# Learned estimates of DFT results for real and hypothetical materials

With ML-DFT-r2SCAN, we obtain for monoclinic Mg<sub>3</sub>GeBr<sub>2</sub> (#12) (temperature: 300) a κ<sub>L</sub> (avg., isotopically pure, 300 K, r2SCAN-BTE) of 0.97 W/m·K.
Calculations on monoclinic Na<sub>18</sub>Sr<sub>5</sub>Ag<sub>12</sub>O<sub>20</sub> (#14) (temperature: 300 K) with ML-DFT-r2SCAN yield a κ<sub>L</sub> (isotopically pure) of 1.61 W/m·K.
With ML-DFT-r2SCAN, we obtain for tetragonal InAlS<sub>2</sub> (#122) a κ<sub>L</sub> (avg., isotopically pure, 300 K, r2SCAN-BTE) of 1.60 W/m·K.
Calculations on In2Al3O6N (Pmma) with ML-DFT-r2SCAN yield a κ<sub>L</sub> (avg., isotopically pure, 300 K, r2SCAN-BTE) of 19.7 W/m·K.
Calculations on hexagonal NaReN<sub>2</sub> (#187) with ML-DFT-r2SCAN yield a κ<sub>L</sub> (avg., isotopically pure, 300 K, r2SCAN-BTE) of 78 W/m·K.
Calculations on orthorhombic CaFe<sub>2</sub>O<sub>4</sub> (#63) (temperature: 300 K) with ML-DFT-r2SCAN yield a κ<sub>L</sub> (isotopically pure) of 5.7 W/m·K.
Calculations on cubic Cs<sub>3</sub>SbO<sub>4</sub> (#215) (temperature: 300 K) with ML-DFT-r2SCAN yield a κ<sub>L</sub> (isotopically pure) of 0.69 W/m·K.
Calculations on tetragonal BaNi<sub>2</sub>O<sub>4</sub> (#88) (temperature: 300 K) with ML-r2SCAN+U yield a κ<sub>L</sub> (isotopically pure) of 4.9 W/m·K.
Calculations on cubic La<sub>2</sub>O<sub>3</sub> (#206) with ML-DFT-r2SCAN yield a κ<sub>L</sub> (avg., isotopically pure, 300 K, r2SCAN-BTE) of 6.6 W/m·K.
Calculations on monoclinic NiZr<sub>2</sub>O<sub>5</sub> (#12) (temperature: 300 K) with ML-DFT-r2SCAN yield a κ<sub>L</sub> (isotopically pure) of 4.2 W/m·K.
With ML-DFT-r2SCAN, we obtain for monoclinic ZnVO<sub>3</sub> (#9) (temperature: 300 K) a κ<sub>L</sub> (isotopically pure) of 4.1 W/m·K.
With ML-DFT-r2SCAN, we obtain for orthorhombic Sr<sub>3</sub>Ca<sub>3</sub>W<sub>2</sub>O<sub>12</sub> (#18) (temperature: 300) a κ<sub>L</sub> (avg., isotopically pure, 300 K, r2SCAN-BTE) of 1.97 W/m·K.
With ML-r2SCAN+rVV10, we obtain for rhombohedral BiSbTe<sub>2</sub>S (#160) a κ<sub>L</sub> (avg., isotopically pure, 300 K, r2SCAN-BTE) of 1.52 W/m·K.
Calculations on cubic Ca<sub>4</sub>SeS<sub>3</sub> (#221) (temperature: 300 K) with ML-DFT-r2SCAN yield a κ<sub>L</sub> (isotopically pure) of 13.5 W/m·K.
With ML-r2SCAN+rVV10, we obtain for monoclinic LiCuSe<sub>2</sub> (#14) (temperature: 300) a κ<sub>L</sub> (avg., isotopically pure, 300 K, r2SCAN-BTE) of 1.59 W/m·K.
With ML-DFT-r2SCAN, we obtain for hexagonal Ca<sub>9</sub>Ti<sub>3</sub>ZnO<sub>16</sub> (#191) (temperature: 300 K) a κ<sub>L</sub> (isotopically pure) of 2.42 W/m·K.